Every entry in this file is a machine-learned estimate of what the listed functional would return, not a calculated or measured result. Some random noise has been added.

In this work, the defect-pair binding energy for single-layer WSe₂ containing Nb at a site normally held by W and the Si_Se substitutional defect as nearest neighbours (remark: all defects neutral) at the surrogate HSE06 hybrid DFT level is 0.5 eV.
This section concerns a Mg substitutional on Al adjacent to a Ta substitutional on Al in aluminum nitride (AlN), whose binding energy (positive if they attract) (between neutral defects) in surrogate HSE06 hybrid DFT is 4.9 eV.
Checked the surrogate HSE06 hybrid DFT total neutral-cluster binding energy for the vacancy-centred InMgV cluster in Ge and got 2.5 eV.
When Rh (001) deposited over 5.2 atoms/nm² of Cl on B-terminated NbB₂ (0001) (remark: this method has passed no lab check, and failed one on pairs that react) is treated with surrogate r2SCAN+rVV10, the film-substrate work of separation (including relaxation, with the impurity remaining on the surface where it is more stable) is 1.8 J/m2.
The surrogate r2SCAN meta-GGA result for the work of adhesion (energy per area to part the interface into relaxed surfaces, leaving the impurity where the energy is lower) of a layer of Os (0001) on a substrate of β-gallia-type Ga₂O₃ (100) with O impurities at 1.9e14 cm⁻² sandwiched between them (remark: not checked against measurements) is about 0.19 J/m2.
With exchange and correlation described by surrogate HSE06 hybrid DFT, the association energy (neutral defects, positive means attraction) for a substitutional Sc dopant paired with a substitutional Sb dopant in elemental silicon (Si) is 1.7 eV.
For an extra Fe atom between lattice sites located at the Ge (111)/Mo₃Si boundary (remark: an idealized interface), the minimum segregation energy (interface minus semiconductor interior, at the most favourable site) expected from surrogate r2SCAN meta-GGA is -3.55 eV.
